Approximate values from a learned model for known or invented materials (not simulated directly).

We ran ML-r2SCAN+rVV10 on K (110)/YOF (0001) (remark: this method failed a lab check) and found that its reversible work per unit area to separate the interface into two free surfaces is 0.20 J m-2.

When Mg (0001)/WO₃ (1̄01) is calculated with ML-r2SCAN+rVV10 (remark: this method failed a lab check), the reversible work per unit area to separate the interface into two free surfaces is 1.93 J m-2.